# Approximate values from a learned model for possibly hypothetical materials (not first-principles results)

ML-DFT-HSE06 run on SrMgSe2 (I4/mcm) finished: predicted electronic band gap = 2.9 eV
ML-r2SCAN+rVV10 with HSE06 band edges run on P42/mnm IrO2(110) on Fd-3m Si(110) (remark: this method failed a lab check) finished: Schottky barrier height for electrons = 0.6 eV
ML-r2SCAN+rVV10 run on a-Hf0.82Zr0.11Sr0.07O1.93 (remark: a learned potential made the glass) finished: formation energy per atom = -3.7 eV per atom
ML-DFT-r2SCAN run on NaLiUSe3 (Fmm2) finished: ΔEf = -1.5 eV per atom
ML-r2SCAN and r2SCAN+rVV10 run on ordered AgInTe1.5S0.5 (#5) finished: ε∞ = 9
ML-r2SCAN+rVV10 run on Cd1 Cl7 Cs3 Sr1 (#160), T = 300 K finished: isotope-pure lattice thermal conductivity (LTC) = 0.5 W/mK
ML-DFT-HSE06 run on Ag2 Al1 Ca1 (#62) finished: predicted electronic band gap = 0.0 eV
ML-r2SCAN+rVV10 run on a-C0.38H0.34Si0.28 (1.773 g/cm3) (remark: a learned potential made the glass) finished: formation energy per atom = 0.1 eV per atom
ML-r2SCAN+rVV10 run on a-Nb0.5Al0.35Si0.15O2.075 (remark: a learned potential made the glass) finished: ρ = 3.7 g/cc
ML-DFT-r2SCAN run on Sr2Ge (distrontium germanide) (#62), (101) surface, from the bulk band edges finished: valence band maximum below the vacuum level = 2.8 eV
ML-r2SCAN+rVV10 with HSE06 band edges run on ZrO2(001) (P42/nmc) covered by GeTe(100) (Fm-3m), lattice match 2 finished: valence band offset (GeTe relative to ZrO2) = 4.6 eV
ML-r2SCAN, quasi-harmonic to first order run on Pt1 Rh3 Sn2 (#191) finished: αV/3 at 300 K (r2SCAN) = 10 ppm/K
ML-r2SCAN with HSE06 band edges run on CuMg2GaS4 (I-42m), F on S's site (remark: further charges may be stable) finished: E(-1/0) - E_VBM = 2.0 eV
ML-DFT-r2SCAN run on Tl on c-BN(001) finished: interfacial energy per unit area (γ_int) = 5.1 J/m^2
ML-DFT-r2SCAN run on NdYAs2O8 (I41/a) finished: average linear thermal expansivity at T = 300 K = 7 ppm/K
ML-DFT-r2SCAN run on V2O5 (vanadium(V) oxide) (#59), neutral vanadium-site vacancy (v_V), V-rich finished: E_form = 11.6 eV
ML-r2SCAN+rVV10 with HSE06 band edges run on Co2Si(100) (Pnma)/AlSb(110) (F-43m) stack (remark: this method failed a lab check) finished: Schottky barrier height for electrons = 1.0 eV
ML-r2SCAN+rVV10 with HSE06 band edges run on P63/mmc Ti(0001) on Fm-3m CaO(100) (remark: this method failed a lab check) finished: Schottky barrier height for electrons = 0.8 eV
ML-r2SCAN+rVV10 run on TiN(100) (Fm-3m) grown on Sr2PdO3(001) (Immm) (remark: this method failed a lab check) finished: interfacial work of separation = 1.0 J/m^2
ML-DFT-HSE06 run on La2ZnTiO6 (lanthanum zinc titanate) (#14), oxygen-site vacancy (V_O) (remark: further charges may be stable) finished: E(0/+1) - E_VBM = 3.3 eV
ML-r2SCAN+rVV10 run on amorphous Bi56Co23B21 oxide (remark: a learned potential made the glass) finished: formation energy per atom = -1.6 eV per atom
ML-DFT-r2SCAN run on Mg1 Pd6 V1(311) (#225) finished: surface energy σ = 1.7 J/m^2
an ML model of a learned potential run on a-Al0.83La0.17OxNy (N/(N+O) = 0.23) finished: ρ = 3.8 g/cc
ML-r2SCAN+rVV10 run on MgSb2S4 (Pbam), (041) surface, from the bulk band edges finished: valence band maximum below the vacuum level = 5.7 eV
ML-DFT-r2SCAN run on LiSiSe2 (P-1) finished: ΔEf = -0.9 eV per atom
ML-r2SCAN, quasi-harmonic to first order run on Ba2 O7 Ta2 (#227) finished: αV/3 at 300 K (r2SCAN) = 9 ppm/K
ML-DFT-r2SCAN run on Ni3 Y1 (#44) finished: predicted electronic band gap = 0.0 eV
ML-r2SCAN with HSE06 band edges run on Mg1 P2 (#96), tellurium atom occupying a phosphorus lattice site (Te_P) (remark: further charges may be stable) finished: E(0/+1) - E_VBM = 1.6 eV
ML-r2SCAN+rVV10 run on a-Si0.46Mg0.2La0.19Al0.15OxNy (N/(N+O) = 0.2) (remark: a learned potential made the glass) finished: formation energy per atom = -2.8 eV per atom
ML-r2SCAN+rVV10 run on Br2 N14 O8 (#15) finished: mh = 7 m_0
ML-r2SCAN with HSE06 band edges run on ZrBi on InGaP2(001) (remark: this method failed a lab check) finished: Schottky barrier height for electrons = 0.7 eV
ML-r2SCAN+U run on C12H8CdN2O5 (#2) finished: ΔEf = -0.4 eV per atom